glassy Sb-Fe-S (17 at.% Fe and 12 at.% S, balance Sb)
functional: ML-r²SCAN+rVV10
remark: a learned potential made the glass
Young's modulus (Y): 36.6 GPa

cubic Xe(110) on cubic MgRh$_2$O$_4$(100)
functional: ML-r²SCAN+rVV10 with HSE06 band edges
valence band offset ΔE$_v$ (positive if lower in MgRh$_2$O$_4$): -2.30 eV

Sc$_2$GeTe$_4$ [C2/m, No. 12], H interstitial (H$_{i}$), in the growth that favours it most
functional: ML-r²SCAN+rVV10 with HSE06 band edges
remark: further charges may be stable
E$_{form}$ (E$_F$ at midgap): 1.54 eV

Ca$_3$La$_3$Ge$_2$ [C2/m, No. 12]
functional: ML-DFT-r2SCAN
plasma frequency ω$_p$: 1.50 eV

tetragonal Ti$_5$Te$_4$(110) on top of cubic RbCl(100)
functional: ML-r²SCAN+rVV10
remark: this method failed a lab check
work of interfacial separation: 0.26 J/m²

largely disordered Ni$_3$Hf gate electrode on amorphous Al$_2$O$_3$, with 7 O/nm² at the interface
functional: ML-DFT-r2SCAN
remark: a learned potential made the glass; this method failed a lab check
effective work function of the metal on the dielectric: 4.39 eV

In(101) coating on Mg-terminated KMgF$_3$(001)
functional: ML-r²SCAN+rVV10 with HSE06 band edges
n-type barrier height: 4.23 eV

Ga3AlSb4 [P-43m], Mg on Ga's site
functional: ML-DFT-HSE06
remark: further charges may be stable
acceptor level (−/0) above E$_v$: 0.02 eV

Pd [Fm-3m], dilute Mn solute
functional: ML-DFT-r2SCAN
enthalpy of solution from the pure element: -1.64 eV

Nb$_2$AsSe$_2$ bilayer
functional: ML-r²SCAN+rVV10
remark: this method failed a lab check
interlayer separation energy: 0.400 J/m²

NiAl(110) coating on rutile-type TiO$_2$(100)
functional: ML-r²SCAN+rVV10
remark: this method failed a lab check
work of separation (WoS): 0.83 J/m²

NaZnBi$_6$(10$\bar{1}$) surface [C2/m, No. 12]
functional: ML-DFT-r2SCAN
ΔE$_{ads}$(NH$_3$) at the r²SCAN level: -0.51 eV